1. amorphous Ga15Si16Sb30Te39: ML-r2SCAN with HSE06's shift (remark: a learned potential made the glass; this method failed a lab check) predicted Tauc gap 0.60 eV
2. N3 Th1 V1 in Pnma, no. 62: ML-r2SCAN, quasi-harmonic to first order direction-averaged linear expansion coefficient αL(300 K) computed with the r2SCAN functional 8.6 ppm/°C